# A fitted model's guesses for real and hypothetical materials

a-HfO2–AuNi interface, with 7 O/nm² at the interface
functional: ML-r²SCAN
remark: a learned potential made the glass; this method failed a lab check
effective work function: 5.88 eV